These calculated values have been blurred a little, so none is exact

Calculations on lanthanum replacing a calcium atom in fluorite CaF2 with approximate HSE06 (remark: the host may rearrange around La_Ca(-1)) yield a ε(0/-1) referenced to the valence band edge of 8.06 eV.
Calculations on substitutional Al on the B sublattice in h-BN (P63/mmc) with approximate HSE06 (remark: some electrons of Al_B(-2) may be the host's own) yield a transition level above valence band (0/-2) of 5.07 eV.
With approximate HSE06, we obtain for the Ga_As-Te_As complex in zinc-blende GaAs a reaction energy gain for Ga_As(-2) + Te_As(+1) → Ga_As–Te_As(-1) of 0.73 eV.
Calculations on the 1NN complex of a single N atom replacing O with a single H interstitial in rutile GeO2 with approximate HSE06 (remark: N_O–H_i(+4) may not be converged) yield an energy of the +4/+1 transition above the valence band top of -0.05 eV.
Calculations on the Li_Ga-Sn_Ga pair in wurtzite GaN with approximate HSE06 yield a location of ε(0/-1) above the valence band edge of 0.43 eV.
With approximate HSE06, we obtain for Al replacing an Y atom in cubic Y2O3 (Ia-3) a transition level for 0/-1 relative to the VBM of 5.47 eV.
Calculations on interstitial Au [+1] in LiTaO3 (rhombohedral) with approximate r2SCAN (remark: The r2SCAN search in 80 sites also met a path whose top is at only about 1.3 eV) yield a diffusion barrier (within the (0 0 1) plane) of 1.93 eV.
With approximate HSE06, we obtain for Na occupying one Mg site immediately neighbouring substitutional N on the O site in rock-salt MgO an energy lowering upon pairing, N_O(+1) + Na_Mg(-1) → N_O–Na_Mg(0) of 0.69 eV.
Calculations on Mo on In's site next to N on O's site in bixbyite In2O3 with approximate HSE06 yield a binding energy for Mo_In(+2) + N_O(-1) → Mo_In–N_O(+1) of 1.37 eV.
Calculations on Ge on Si's site next to In on Si's site in silicon with approximate HSE06 (remark: Ge_Si–In_Si(+1) may not be converged; Ge_Si–In_Si(0) may not be converged; at or just beyond a band edge in HSE06) yield a ε(+1/0) − E_V of -0.07 eV.
With approximate HSE06, we obtain for one B atom in place of a host Si atom next to the P_Si substitutional defect in zinc-blende SiGe (F-43m) (an ordered alloy) (remark: B_Si–P_Si(0) can rearrange into a lower defect; B_Si(-1) can rearrange into a lower defect; P_Si(+1) can rearrange into a lower defect) a neutral-state association energy of 1.35 eV.
Calculations on P migration by the interstitial mechanism in HfO2 (Pca21) (polar orthorhombic, charge +5) with approximate HSE06 yield a rate-limiting migration barrier (along [0 0 1]) of 1.49 eV.
With approximate r2SCAN, we obtain for Ti(i) [+2] in InP (zinc-blende, unpaired electrons: 2) a rate-limiting migration barrier (in all three dimensions) of 1.32 eV.
Calculations on the first-neighbour pair formed by a single Zr vacancy and an empty O lattice site in Hf0.5Zr0.5O2 in hafnia's polar orthorhombic form, with Hf and Zr in alternate (001) planes with approximate HSE06 yield a -3/-4 level relative to the VBM of 5.46 eV.
With approximate HSE06, we obtain for an Al vacancy paired with interstitial H in zinc-blende AlAs (remark: v_Al–H_i can rearrange into a lower defect; v_Al can rearrange into a lower defect) a charge-conserving binding energy for v_Al(-1) + H_i(-1) → v_Al–H_i(-2) of 2.15 eV.
With approximate HSE06, we obtain for a vacancy on the S sublattice paired with the Mo monovacancy at nearest-neighbour distance in bulk 2H-MoS2 a neutral binding energy of 2.01 eV.
With approximate r2SCAN, we obtain for mobile interstitial Hf in the +2 charge state in SiO2 (α-quartz) (remark: The lowest form's or the saddle's largest moves, in the smaller cell and then in HSE06, add up to over 0.8 Å, so HSE06's value is less sure; At the highest saddle the closed shell isn't the lowest electronic state) a kinetic barrier to long-range diffusion (along [0 0 1]) of 1.47 eV.
Calculations on a vacancy on the N sublattice next to a single O atom replacing N in wurtzite AlN with approximate HSE06 yield a binding energy (attraction positive) for O_N(-1) + v_N(-1) → O_N–v_N(-2) of 1.29 eV.
With approximate HSE06, we obtain for a nearest-neighbor pair of a hydrogen interstitial and aluminum in place of one lanthanum atom in hexagonal La2O3 (P-3m1) a stabilization energy of the pair in Al_La(0) + H_i(+1) → Al_La–H_i(+1) of 0.61 eV.
Calculations on Hf replacing an Al atom paired with a H atom at an interstitial site in θ-Al2O3 (C2/m) with approximate HSE06 yield a ε(+2/0) − E_V of 2.75 eV.
With approximate HSE06, we obtain for a complex of aluminum at a carbon site and substitutional sulfur on the carbon sublattice in C (Fd-3m) a binding energy associated with Al_C(-1) + S_C(+2) → Al_C–S_C(+1) of 2.58 eV.
Calculations on vacancy-mediated tin diffusion in Ag (Fm-3m) (fcc, on Ag's site, paired with a vacancy of Ag) with approximate r2SCAN yield an energy barrier for diffusion (excluding formation) (in all three dimensions) of 0.49 eV.
Calculations on interstitial As diffusion in SiC (F-43m) (3C, charge +1, unpaired electrons: 2) with approximate HSE06 (remark: If the spin changes on the way, to 0 unpaired electrons, the barrier in r2SCAN could be as low as 3.18 eV; If the spin changes on the way, to 0 unpaired electrons, the barrier in HSE06 could be as low as 3.10 eV) yield a kinetic barrier to long-range diffusion (in all three dimensions) of 3.02 eV.
Calculations on the first-neighbour pair formed by N substituting for O and a single Zn vacancy in InGaZnO4 (P2/m) (an ordered alloy) with approximate HSE06 (remark: the host may rearrange around N_O–v_Zn(+1); N_O–v_Zn can rearrange into a lower defect) yield a transition level below conduction band (+1/-2) of 1.31 eV.